Values estimated by a neural network for known or invented materials

According to ML-r²SCAN with HSE06 band edges, the Zr3Co–SiGe(001) interface (remark: this method failed a lab check) has an n-type Schottky barrier of 0.45 eV.

According to ML-r²SCAN with HSE06 band edges, the BeCu–CdTe(001) interface (remark: this method failed a lab check) has an n-type Schottky barrier of 0.36 eV.

According to ML-r²SCAN with HSE06 band edges, ZrNi2Ga on Si(001) (remark: this method failed a lab check) has an n-type Schottky barrier of 0.35 eV.

At the ML-r²SCAN with HSE06 band edges level, the Yb–AlN(10-10) interface (remark: this method failed a lab check) shows an n-type Schottky barrier of 2.51 eV.